* amorphous Sn75In13Si6Zn6 oxide: ML-r²SCAN+rVV10 (remark: a learned potential made the glass) modulus of elasticity 121 GPa